thallium molybdenum selenide (Tl₂MoSe₄) (P2₁/c) by ML-r2SCANh -> static dielectric constant 17.8
Ca3 Fe1 O18 S6 Sc1 (C2) by ML-r2SCAN+U and HSE06 -> static dielectric constant 8.8
N4 S1 Sr8 (F4̄3m) by ML-r2SCAN and r2SCAN+rVV10 -> static dielectric constant 15.5
O5 Si1 W1 (C2/c) by ML-r2SCAN and r2SCAN+rVV10 -> static dielectric constant 22.1
K3 Na2 O30 Ta10 Tl5 (P1̄) by ML-r2SCAN -> static dielectric constant 54.2
O16 Sc2 Te1 Ti4 Tl2 (P1̄) by ML-r2SCAN and HSE06 -> static dielectric constant 29.4
sodium silver scandium oxide (NaAgSc₂O₄) (P3̄m1) by ML-r2SCANh -> static dielectric constant 12.4
C6 Ca3 Mg2 O18 S1 (P1̄) by ML-r2SCAN+U and HSE06 -> static dielectric constant 6.8
Cr2 Ge1 Se6 Zr1 (Pbcm) by ML-r2SCAN -> static dielectric constant 23.9
Ba1 F2 S3 W1 (P2₁) by ML-r2SCAN -> static dielectric constant 10.9
B1 Ca1 O4 Sc1 (Pnma) by ML-r2SCAN -> static dielectric constant 12.2
magnesium platinum oxide (Mg₂PtO₄) (P2₁2₁2) by ML-PBE0 -> static dielectric constant 9.0
calcium thorium oxide (CaTh₂O₅) (Pbam) by ML-r2SCAN -> static dielectric constant 29.6
cesium tin antimonide (CsSnSb) (Pnma) by ML-HSE06+D3 -> static dielectric constant 9.3
sodium americium fluoride (Na₃AmF₈) (I4/mmm) by ML-r2SCAN -> static dielectric constant 7.1
Al1 Cd2 Mg1 N5 Se1 Si2 (P1) by ML-HSEsol -> static dielectric constant 9.4